ML estimates for real and hypothetical materials (not first-principles results):

When Ca₂Ni₆IrPtAu₂ (C2) is calculated with ML-r²SCAN, the lightness in the CIE L*a*b* color space is 81.9.

When Y₂FeAs (Cmcm) is calculated with ML-r²SCAN+rVV10, the lightness in the CIE L*a*b* color space is 70.9.

When CaPd₃In₂ (P6/mmm) is calculated with ML-r²SCAN, the lightness in the CIE L*a*b* color space is 84.2.

We ran ML-r²SCAN on CaPd₄SnAs₂ (P4/mmm) and found that its lightness in the CIE L*a*b* color space is 75.7.

We ran ML-r²SCAN on TmHf₁₈Al₃Fe₃Pt₇ (P2/m) and found that its lightness in the CIE L*a*b* color space is 76.8.

When Sc10CSb6 (P-31m) is calculated with ML-r²SCAN, the lightness in the CIE L*a*b* color space is 68.6.

When Sc2PtSi3 (P21/m) is calculated with ML-r²SCAN, the lightness in the CIE L*a*b* color space is 77.0.

We ran ML-r²SCAN on Zn₆Cu₈Ni₄Sn₉ (I4/mcm) and found that its lightness in the CIE L*a*b* color space is 83.1.

When LaSc₅Rh₂ (Immm) is calculated with ML-r²SCAN, the lightness in the CIE L*a*b* color space is 76.4.

We ran ML-r²SCAN+rVV10 on ordered RuTe₀.₅S₁.₅ (Imm2) and found that its lightness in the CIE L*a*b* color space is 72.7.

We ran ML-r²SCAN on TcMnOs₆ (P6̄m2) and found that its lightness in the CIE L*a*b* color space is 82.4.

We ran ML-r²SCAN+rVV10 on Zr6Ga2FeBi6 (R3m) and found that its lightness in the CIE L*a*b* color space is 76.0.

When Ba₄Ga₂Cu₂₄Si₃ (C2/m) is calculated with ML-r²SCAN, the lightness in the CIE L*a*b* color space is 80.5.

We ran ML-r²SCAN on CaPt₂Sn (Pnma) and found that its lightness in the CIE L*a*b* color space is 77.2.

We ran ML-r²SCAN on Sc₄Co₃In (P4/mmm) and found that its lightness in the CIE L*a*b* color space is 73.0.

We ran ML-r²SCAN on RhCd6Ta (P4/mmm) and found that its lightness in the CIE L*a*b* color space is 79.0.

When Sr2Cu3Ge2 (C2/m) is calculated with ML-r²SCAN, the lightness in the CIE L*a*b* color space is 75.6.

We ran ML-r²SCAN on AlZn₂Bi (C2/m) and found that its lightness in the CIE L*a*b* color space is 89.3.

We ran ML-r²SCAN+rVV10 on Ba₂Ta₂Nb₄Te₁₀Se (R3̄m) and found that its lightness in the CIE L*a*b* color space is 67.7.

We ran ML-r²SCAN on Ti₄C₂SbSe (P6̄m2) and found that its lightness in the CIE L*a*b* color space is 75.2.

When Ca19ZnGa4Ag21Hg14 (C2/m) is calculated with ML-r²SCAN, the lightness in the CIE L*a*b* color space is 85.5.

We ran ML-r²SCAN on Y₃Ni₄Ge₉B (Pmm2) and found that its lightness in the CIE L*a*b* color space is 78.2.

When As₄ScCu₅ (P4/mmm) is calculated with ML-r²SCAN, the lightness in the CIE L*a*b* color space is 73.1.

When ZrTi₂N₃ (P3̄m1) is calculated with ML-r²SCAN, the lightness in the CIE L*a*b* color space is 91.0.

When SrCu₁₂ (I4/mmm) is calculated with ML-r²SCAN, the lightness in the CIE L*a*b* color space is 82.7.

We ran ML-r²SCAN on Ni₈ZnSn₂ (Immm) and found that its lightness in the CIE L*a*b* color space is 81.5.

When Ti2Pd3Al2 (R-3m) is calculated with ML-r²SCAN, the lightness in the CIE L*a*b* color space is 76.2.

When Ba₂Mg₄Ga₃Au (P4̄m2) is calculated with ML-r²SCAN, the lightness in the CIE L*a*b* color space is 75.3.

When MgTi4Ag (P4/mmm) is calculated with ML-r²SCAN, the lightness in the CIE L*a*b* color space is 82.4.

We ran ML-r²SCAN+rVV10 on Sb₅GeO₅ (C2/m) and found that its lightness in the CIE L*a*b* color space is 63.1.

We ran ML-r²SCAN on LaIr₄Ga₂ (P4₂/mnm) and found that its lightness in the CIE L*a*b* color space is 79.9.

When LaTa₂In₂ (P4/mbm) is calculated with ML-r²SCAN, the lightness in the CIE L*a*b* color space is 75.9.